1. AgBr(110)/HfSiO4(100) stack: ML-r²SCAN+rVV10 (remark: this method failed a lab check) work of separation 0.72 J m⁻²
2. BaMnIrO6 in P-31c, (10-12) surface: ML-DFT (r2SCAN) surface formation energy 0.77 J m⁻²